Estimates for ideal, clean interfaces

Q: What does ML-predicted r2SCAN+rVV10 give for P213 PtAl(100) on R-3m PtCoO2(0001)?
A: The work of separation is 4.78 J m⁻².

Q: What does ML-predicted r2SCAN+rVV10 give for hexagonal PrBr3 (10-10)/trigonal CaMg2Sb2 (0001)?
A: The work of separation is 0.33 J m⁻².

Q: What does ML-predicted r2SCAN+rVV10 give for tetragonal MoO2 (101)/trigonal SrMg2Sb2 (10-11) (remark: this method failed a lab check: work of separation)?
A: The work of separation is 1.34 J m⁻².

Task: estimate the ML-predicted r2SCAN+rVV10 result for tetragonal Zr3Te (101)/orthorhombic LaRh (010).
Answer: work of separation 1.84 J m⁻²

Q: What does ML-predicted r2SCAN+rVV10 give for cubic LaPd3 (100)/monoclinic Y2Si2O7 (110) (remark: this method failed a lab check: work of separation)?
A: The work of separation is 1.09 J m⁻².

Q: What does ML-predicted r2SCAN+rVV10 give for tetragonal WB (001)/orthorhombic YGe3 (010)?
A: The work of separation is 2.91 J m⁻².

Task: estimate the ML-predicted r2SCAN+rVV10 result for α-CdP2 (010)/4H SiC (11-20).
Answer: work of separation 1.32 J m⁻²

Q: What does ML-predicted r2SCAN+rVV10 give for zinc-blende BeTe (110)/orthorhombic LaGaO3 (001)?
A: The work of separation is 1.76 J m⁻².

Q: What does ML-predicted r2SCAN+rVV10 give for trigonal CaZn2P2 (10-11)/A-type Nd2O3 (0001)?
A: The work of separation is 0.79 J m⁻².

Q: What does ML-predicted r2SCAN+rVV10 give for hexagonal MnBi (10-10)/fcc Pt (110)?
A: The work of separation is 3.45 J m⁻².

Task: estimate the ML-predicted r2SCAN+rVV10 result for tetragonal Nb5Te4 (110)/L12 HfIr3 (100).
Answer: work of separation 2.74 J m⁻²

Task: estimate the ML-predicted r2SCAN+rVV10 result for hexagonal NbSe2 (0001)/α-Ga (111).
Answer: work of separation 1.06 J m⁻²

Task: estimate the ML-predicted r2SCAN+rVV10 result for orthorhombic V3B4 (001)/fcc Au (111).
Answer: work of separation 3.51 J m⁻²

Q: What does ML-predicted r2SCAN+rVV10 give for P4132 Ta3Al2C(100) on P212121 Ag2SiO3(001) (remark: this method failed a lab check: work of separation)?
A: The work of separation is 3.19 J m⁻².

Q: What does ML-predicted r2SCAN+rVV10 give for cubic HfB12 (111)/bcc Mo (111)?
A: The work of separation is 5.59 J m⁻².

Task: estimate the ML-predicted r2SCAN+rVV10 result for cubic CuBr (110)/cubic ZnS (110).
Answer: work of separation 0.79 J m⁻²

Q: What does ML-predicted r2SCAN+rVV10 give for bcc Mo (110)/kagome CoSn (0001)?
A: The work of separation is 4.85 J m⁻².

Task: estimate the ML-predicted r2SCAN+rVV10 result for CsCl-type SmRh (100)/cubic Ca (100).
Answer: work of separation 2.47 J m⁻²

Task: estimate the ML-predicted r2SCAN+rVV10 result for hcp Os (10-11)/hexagonal TiSe (10-10).
Answer: work of separation 3.47 J m⁻²

Task: estimate the ML-predicted r2SCAN+rVV10 result for fcc Th (110)/post-perovskite CaPtO3 (110) (remark: this method failed a lab check: work of separation).
Answer: work of separation 6.88 J m⁻²

Q: What does ML-predicted r2SCAN+rVV10 give for pyrite-type CuS2 (100)/hexagonal YCu5 (10-10)?
A: The work of separation is 2.84 J m⁻².

Q: What does ML-predicted r2SCAN+rVV10 give for rhombohedral KYS2 (0001)/orthorhombic CaH2 (001)?
A: The work of separation is 0.25 J m⁻².

Q: What does ML-predicted r2SCAN+rVV10 give for the Nb (110)/B-terminated AlB2 (0001) (aluminium diboride type) interface (remark: this method has passed no lab check, and failed one on pairs that react)?
A: The work of separation is 5.07 J m⁻².

Q: What does ML-predicted r2SCAN+rVV10 give for trigonal La2O3 (0001)/hexagonal BaAgP (0001)?
A: The work of separation is 0.42 J m⁻².